Surrogate-model predictions

## orthorhombic BaSiO3(001)/hexagonal InN(11-20) stack
estimated r2SCAN+rVV10 results
work of separation: 0.8 J/m²

## P-3m1 PtTe2(0001) on P-3m1 PtSe2(0001)
estimated r2SCAN+rVV10 results
work of separation: 0.3 J/m²

## Pt3Sn(111)–N-ended Ta2N(−12−11) (ε-Fe2N type) interface
estimated r2SCAN+rVV10 results
remark: this method has passed no lab check, and failed one on pairs that react
work of separation: 3.2 J/m²

## cubic CsBr(110)/cubic C(100) stack
estimated r2SCAN+rVV10 results
work of separation: 0.6 J/m²

## trigonal SrZn2P2(10-11)/rhombohedral NaLuS2(10-14) stack
estimated r2SCAN+rVV10 results
work of separation: 0.9 J/m²

## hexagonal Er(10-11)/tetragonal TiAl(101) stack
estimated r2SCAN+rVV10 results
work of separation: 2.7 J/m²

## R-3m B13C2(0001) on P63/mmc Ti(0001)
estimated r2SCAN+rVV10 results
work of separation: 5.7 J/m²

## Pnma NiGe(101) on Fm-3m Cu(110)
estimated r2SCAN+rVV10 results
work of separation: 3.2 J/m²

## tetragonal ZrAl3(001)/cubic IrAs3(100) stack
estimated r2SCAN+rVV10 results
remark: this method failed a lab check: work of separation
work of separation: 2.2 J/m²

## orthorhombic CaTiO3(100)/monoclinic Cu2SnS3(010) stack
estimated r2SCAN+rVV10 results
work of separation: 1.1 J/m²

## orthorhombic ZrGe(010)/TiSi2(001) [Cmcm] stack
estimated r2SCAN+rVV10 results
work of separation: 2.5 J/m²

## P63/mmc Ti2GaN(0001) on R-3m RbHoS2(0001)
estimated r2SCAN+rVV10 results
remark: this method failed a lab check: work of separation
work of separation: 0.4 J/m²

## Cmcm NiB(010) on I4/mcm Zr2Ni(211)
estimated r2SCAN+rVV10 results
work of separation: 4 J/m²

## hexagonal ZrTe(10-11)/cubic CsPbBr3(110) stack
estimated r2SCAN+rVV10 results
remark: this method failed a lab check: work of separation
work of separation: 1.3 J/m²

## Fd-3m Si(111) on I4/mmm Ca2ZnN2(110)
estimated r2SCAN+rVV10 results
work of separation: 2.4 J/m²

## rhombohedral LaCuO3(11-20)/tetragonal FePt(100) stack
estimated r2SCAN+rVV10 results
work of separation: 3.5 J/m²